Surrogate-model predictions

Q: What does estimated r2SCAN+rVV10 give for P63/mmc manganese telluride (0001)/Immm K2PtS2(011)?
A: The W_sep is 0.32 J m⁻².

Q: What does estimated r2SCAN+rVV10 give for Fm-3m iridium(110)/I-4 Zr3Te(110)?
A: The W_sep is 6.72 J m⁻².

Task: estimate the estimated r2SCAN+rVV10 result for Pm-3m LaZn(100)/Fm-3m LaMg3(111).
Answer: W_sep 2.06 J m⁻²

Q: What does estimated r2SCAN+rVV10 give for P63/mmc Nb4AlC3(0001)/Pnna bismuth niobate (010) (remark: this method failed a lab check: work of separation)?
A: The W_sep is 1.7 J m⁻².

Q: What does estimated r2SCAN+rVV10 give for Cmcm YSi(001) on Pn-3m Cu2O(111) (remark: this method failed a lab check: work of separation)?
A: The W_sep is 2.37 J m⁻².

Q: What does estimated r2SCAN+rVV10 give for Cmcm Zr3AlN(021)/Fd-3m silicon(100) (remark: this method failed a lab check: work of separation)?
A: The W_sep is 3.12 J m⁻².

Task: estimate the estimated r2SCAN+rVV10 result for Cmcm Nb2B3(010) on C2/m MgV2O6(001) (remark: this method failed a lab check: work of separation).
Answer: W_sep 2.6 J m⁻²

Task: estimate the estimated r2SCAN+rVV10 result for P63/mmc CaIn2P2(0001)/P63/mmc Al5C3N(0001).
Answer: W_sep 0.83 J m⁻²